Rough figures, taken from calculations and perturbed at random

Si-I, Bi_Si-C_i complex by approximate HSE06 -> binding energy (positive if they attract) (Fermi level at mid-gap) 0.45 eV
polar orthorhombic HfO2, Ti_Hf substitutional defect and Sr on the Hf sublattice on neighbouring sites by approximate HSE06 (remark: the host may rearrange around Sr_Hf–Ti_Hf(0)) -> binding energy (attraction positive) for Sr_Hf(0) + Ti_Hf(0) → Sr_Hf–Ti_Hf(0) 1.05 eV
HfZrO4 (Pc), nearest-neighbor pair of substitutional tantalum on the hafnium sublattice and a Sr_Hf substitution, an ordered alloy by approximate HSE06 -> fixed-charge binding energy (q = -3) -0.35 eV